Estimated by a model fitted to DFT

Within surrogate HSE06, a substitutional Sb impurity at the Si site adjacent to a C vacancy defect in 4H-silicon carbide (remark: shallow levels aren't counted) is found to have a transition level above valence band (+1/0) of 1.96 eV.